Predictions of a model fitted to DFT for real and hypothetical materials

We ran ML-r2SCAN+rVV10 on the Bi (0001)/PdSi (011) interface (remark: this method failed a lab check) and found that its interface separation energy is 0.9 J/m^2.
When the Ru (0001)/NiGe (111) interface is calculated with ML-r2SCAN+rVV10 (remark: this method failed a lab check), the interface separation energy is 3.7 J/m^2.
When the Nb (110)/LiYF₄ (101) interface is calculated with ML-r2SCAN+rVV10 (remark: this method failed a lab check), the interface separation energy is 0.7 J/m^2.
We ran ML-r2SCAN+rVV10 on V(110) on MoSi2(110) (molybdenum disilicide structure) (remark: this method failed a lab check) and found that its interface separation energy is 5.0 J/m^2.
We ran ML-r2SCAN+rVV10 on the Zn (0001)/BaF₂ (110) interface (remark: this method failed a lab check) and found that its interface separation energy is 0.4 J/m^2.
We ran ML-r2SCAN+rVV10 on the Ga (010)/O-terminated PtCoO₂ (0001) interface (remark: this method failed a lab check) and found that its interface separation energy is 2.8 J/m^2.
When the K (110)/SrF₂ (110) interface is calculated with ML-r2SCAN+rVV10 (remark: this method failed a lab check), the interface separation energy is 0.3 J/m^2.
We ran ML-r2SCAN+rVV10 on the Ag (001)/BeO (112̄0) interface (remark: this method failed a lab check) and found that its interface separation energy is 0.5 J/m^2.
We ran ML-r2SCAN+rVV10 on the CuAu (101)/Sn-terminated SrSnO₃ (010) interface (remark: this method failed a lab check) and found that its interface separation energy is 1.4 J/m^2.
We ran ML-r2SCAN+rVV10 on the Ni (001)/Zr-terminated ZrB₂ (0001) interface (remark: this method failed a lab check) and found that its interface separation energy is 5.2 J/m^2.
We ran ML-r2SCAN+rVV10 on Pb(001) on SiO2(101) (α-cristobalite structure) (remark: this method failed a lab check) and found that its interface separation energy is 0.2 J/m^2.
We ran ML-r2SCAN+rVV10 on Ta(110) on Si2N2O(010) (sinoite structure) (remark: this method failed a lab check) and found that its interface separation energy is 3.1 J/m^2.